ML-r2SCAN, from the Fermi surface predicts that Sr8C2N3 (space group C2/m) has a mean free-carrier plasma frequency ωpl of 1.45 eV.
ML-r2SCAN gives MnTi3S6 (space group R3) a plasma energy of 1.33 eV.
ML-r2SCAN predicts that Sc6GePC4 (space group P4/m) has a plasma energy of 3.14 eV.
ML-r2SCAN predicts that YNi3Si2 (space group Imma) has a plasma energy of 3.47 eV.
ML-r2SCAN predicts that Ba5Pt2Au5 (space group C2/m) has a plasma energy of 2.68 eV.
ML-r2SCAN predicts that CaTl (space group Pm-3m) has a plasma energy of 6.89 eV.
ML-r2SCAN gives ZrMnW (space group Imma) a plasma energy of 3.17 eV.
ML-r2SCAN gives Mg5Ga2Fe20Si (space group P1) a plasma energy of 3.07 eV.
ML-r2SCAN predicts that LaPdGaGe2 (space group I-4m2) has a plasma energy of 3.52 eV.
ML-r2SCAN predicts that PdTi2AsTe2 (space group R-3m) has a plasma energy of 2.50 eV.
ML-r2SCAN+rVV10 gives Ag4Cl6H (space group C2) a plasma energy of 1.50 eV.
ML-r2SCAN gives Sc4Mg3Al (space group P4/mmm) a plasma energy of 2.95 eV.
ML-r2SCAN predicts that Ca3IrGa3Ge2 (space group P-62m) has a plasma energy of 3.76 eV.
ML-r2SCAN predicts that LaWC2 (space group Pnma) has a plasma energy of 2.95 eV.
ML-r2SCAN predicts that BaAg2 (space group Imma) has a plasma energy of 3.32 eV.
ML-r2SCAN+rVV10 predicts that LaCaAs (space group P3m1) has a plasma energy of 1.59 eV.
ML-r2SCAN gives Sr2Mg16Al (space group Ibam) a plasma energy of 3.73 eV.
ML-r2SCAN gives MnFe2 (space group I4/mmm) a plasma energy of 4.16 eV.
ML-r2SCAN gives Y8P3SeS4 (space group R-3m) a plasma energy of 4.43 eV.
ML-r2SCAN predicts that Zn3Fe2Si2Ni36B17 (space group Immm) has a plasma energy of 2.11 eV.
ML-r2SCAN gives DyPt2B2C (space group I4/mmm) a plasma energy of 5.17 eV.
ML-r2SCAN predicts that Li5Si2Ni5P2 (space group P2_1) has a plasma energy of 2.91 eV.
ML-r2SCAN gives Au3In2S2 (space group C2/m) a plasma energy of 3.52 eV.
ML-r2SCAN gives Ni2PtSi4 (space group R-3m) a plasma energy of 6.20 eV.
ML-r2SCAN gives O5TiNi4 (space group P4/mmm) a plasma energy of 2.13 eV.
ML-r2SCAN predicts that Si10Ni3H2Rh5 (space group P-1) has a plasma energy of 3.17 eV.
ML-r2SCAN predicts that YKGa6 (space group P4/mmm) has a plasma energy of 4.80 eV.
ML-r2SCAN gives Ca2MgZn6 (space group P-3m1) a plasma energy of 5.60 eV.
ML-r2SCAN predicts that LaMgAgZn2 (space group Imm2) has a plasma energy of 4.98 eV.
ML-r2SCAN predicts that InCu8Pd (space group Cmme) has a plasma energy of 6.35 eV.
ML-r2SCAN predicts that Ti3WAu2C (space group P6_3mc) has a plasma energy of 2.19 eV.
ML-r2SCAN, from the Fermi surface predicts that MnB (space group Pnma) has a mean free-carrier plasma frequency ωpl of 2.69 eV.